1. GaPd (P6_3/mmc), (11-20) surface plane: ML-RPBE ΔE_ads(CO) at the RPBE level -0.52 eV
2. HfNd2O4 (Fd-3m): ML-r2SCAN meta-GGA (remark: 4f levels left out) estimated band gap 0.00 eV
3. NbRh3/InGaAs2(110) stack: ML-r2SCAN meta-GGA γ_int 0.70 J m⁻²
4. AgSiWO6 (C2/c): ML-r2SCAN meta-GGA valence-band hole effective mass 1.71 m0
5. LaH3Se3 (R-3), neutral point defect V_H, μ_H at the H-rich limit: ML-r²SCAN+rVV10 formation enthalpy 1.11 eV
6. Mg12La (I4/mmm): ML-r2SCAN meta-GGA shear elastic modulus 31.4 GPa
7. Hf2HgLuSb2 (P6_3/mmc), (10-12) surface plane: ML-r2SCAN meta-GGA surface formation energy 1.05 J m⁻²
8. Sr3Ir4Ge4 (I-43m): ML-r2SCAN meta-GGA ρ(300 K) 138 μΩ-cm
9. Al4C3 (R-3m), point defect Be_Al: ML-DD-RSH-CAM (remark: further charges may be stable) charge-state transition level (0/-1) referenced to the VBM 0.11 eV
10. RuNi on SiO2: ML-r2SCAN meta-GGA (remark: a learned potential made the glass; this method failed a lab check) effective work function (EWF) 4.38 eV
11. Cr3CaNa4O12 (I-42d), Cr–Na antisite pair, charge: 0: ML-r2SCAN meta-GGA close anti-site pair energy 4.31 eV
12. HfRa2O4 (I4/mmm): ML-DD-RSH-CAM with spin-orbit coupling estimated band gap 6.00 eV